Neural-network predictions for possibly hypothetical materials (not first-principles results)

Calculations on a TiAl(101)/LiF(110) (rock salt structure) stack with ML-r2SCAN+rVV10 with HSE06 band edges yield an electron barrier height of 4.9 eV.

With ML-r2SCAN+rVV10, we obtain for a neutral missing Se atom in Ag1 Ga1 Mg2 S2 Se2 (space group #8) (Se-rich regime) a defect formation enthalpy ΔHf of 2.1 eV.

With ML-r²SCAN, we obtain for the Cu–Si exchange defect in Cu1 Si1 Ti1 (space group #62) (charge: 0) a formation energy of a close antisite pair of 1.4 eV.

Calculations on bilayer Mg2Tl2Se5 with ML-r2SCAN+rVV10 (remark: this method failed a lab check) yield a work of adhesion (Wad) of 0.28 J/m².